Estimates for ideal, clean interfaces

{"compound": "P63/mmc Zn(0001) on Pm-3m LaCd(100)", "method": "ML-predicted r2SCAN+rVV10", "work of separation [J/m²]": 2.14}